Rough figures, taken from calculations and perturbed at random

We ran approximate HSE06 on interstitial O and one Si atom in place of a host Hf atom side by side in monoclinic HfO2 (space group P21/c) and found that its binding energy, neutral complex from neutral partners is 0.95 eV.